a Bi₃O₇Ta(100) slab [P2₁] was studied in ML-r²SCAN+rVV10, where its ionization potential equals 5.30 eV.

an AlMgO₄Sc(201) slab [P2/m] was studied in ML-r2SCAN, where its ionization potential equals 6.21 eV.

Within ML-r²SCAN+rVV10, the (010) surface of LaI2Cl [Cmc21] is found to have an ionization potential of 6.66 eV.

Within ML-r²SCAN+rVV10, a KLiMgS₂(105) slab [I-4m2] is found to have an ionization potential of 4.71 eV.